Surrogate-model predictions

| Crystal | Case | Theory | Rate-limiting migration barrier [eV] |
|---|---|---|---|
| polar orthorhombic HfO2 | interstitial As atoms, q = +1 | ML-estimated HSE06 | 1.42 |